Estimated by a model fitted to DFT

compound; space group; case; functional; result
diamond cubic Si; Fd-3m; Ge_Si-Ni_i complex; ML-HSE06; binding energy in the neutral charge state -0.07 eV
hexagonal GaN; -; sulfur in place of one nitrogen atom next to a vacant nitrogen site; estimated HSE06; fixed-charge binding energy (q = +1) 0.42 eV
orthorhombic Si2N2O; -; Nb on Si's site next to interstitial F; estimated HSE06; fixed-charge binding energy for Nb_Si(-1) + F_i(-3) → Nb_Si–F_i(-4) -0.09 eV
cubic Y2O3; Ia-3; F atom occupying an O site paired with a P_Y substitution; ML-predicted HSE06; energy gain upon F_O(-1) + P_Y(-2) → F_O–P_Y(-3) 1.68 eV